orthorhombic Ag2TaNbTe5 (Fmmm)
functional: ML-r2SCAN+rVV10
imaginary part of the interband dielectric function at 2 eV: 9.2

tetragonal V4Mo5Cr (P4/mmm)
functional: ML-r²SCAN
imaginary part of the interband dielectric function at 2 eV: 28.4

monoclinic Pd5Ag2Ga3 (C2/m)
functional: ML-r²SCAN
imaginary part of the interband dielectric function at 2 eV: 12.5

CdNi2Se3 (P-3m1)
functional: ML-r²SCAN
imaginary part of the interband dielectric function at 2 eV: 19.0

tetragonal Sc2MgRu (P4/mmm)
functional: ML-r²SCAN
imaginary part of the interband dielectric function at 2 eV: 18.0

orthorhombic Ag4Au2Al (Cmmm)
functional: ML-r²SCAN
imaginary part of the interband dielectric function at 2 eV: 10.3

ZnTe3 (P4/mmm)
functional: ML-r2SCAN+rVV10
imaginary part of the interband dielectric function at 2 eV: 5.11

tetragonal MnAl2Sn (P4/nmm)
functional: ML-r²SCAN
imaginary part of the interband dielectric function at 2 eV: 27.5

cubic Ti3SnN (Pm-3m)
functional: ML-r²SCAN
imaginary part of the interband dielectric function at 2 eV: 16.4

monoclinic Ca3PdAg (P21/m)
functional: ML-r²SCAN
imaginary part of the interband dielectric function at 2 eV: 7.1

tetragonal Zr4SnP (P4/mcc)
functional: ML-r²SCAN
imaginary part of the interband dielectric function at 2 eV: 20.7

trigonal Zr16C5N3 (P-3m1)
functional: ML-r²SCAN
imaginary part of the interband dielectric function at 2 eV: 13.6